## Ag2H24C20SN4O9 (P-1)
ML-HSE06 results
predicted band gap: 3.20 eV